Crystal	Method	Remark	Electron barrier [eV]
monolayer MoSSe (Se side down) on ZrSiTe	ML-r²SCAN+rVV10 with HSE06 band edges	this method failed a lab check	1.32